Machine-learning estimates, not calculations

- 4H-SiC, Mo on Si moving with a neighbouring V_Si in charge state 0: surrogate r2SCAN energy barrier for diffusion (excluding formation) 4.98 eV
- monoclinic ZrO2 (P21/c), Y on Zr's site next to interstitial Zr: ML-HSE06 (remark: shallow levels aren't counted) transition level above valence band (+2/+1) 3.65 eV
- β-Ga2O3 (C2/m), complex of Re occupying one Ga site and interstitial Li at nearest-neighbour separation: ML-HSE06 binding energy (positive if they attract) (Re_Ga(+2) + Li_i(+1) → Re_Ga–Li_i(+3)) -0.75 eV
- m-HfO2, nearest-neighbour configuration of Ti at a site normally held by Hf and an extra Fe atom between lattice sites: surrogate HSE06 (remark: shallow levels aren't counted) +4/+3 level, VBM-referenced 0.94 eV
- θ-Al2O3 (C2/m), complex of a V_Al vacancy and a Li_i interstitial: ML-HSE06 binding energy (attraction positive) for v_Al(-1) + Li_i(+1) → v_Al–Li_i(0) 1.86 eV
- wurtzite GaN (P63mc), single Mg atom replacing Ga paired with a single Na atom replacing Ga at nearest-neighbour distance: ML-HSE06 (remark: shallow levels aren't counted) transition level above valence band (+1/0) 0.12 eV
- alpha-quartz SiO2 (P3221), Mg substituting for Si paired with a C interstitial: estimated HSE06 (remark: shallow levels aren't counted) -2/-4 charge-state transition energy above the VBM 7.11 eV
- wurtzite ZnO, Br_O with a neighbouring V_O carrying total charge +1: ML-r2SCAN kinetic barrier to long-range diffusion 2.56 eV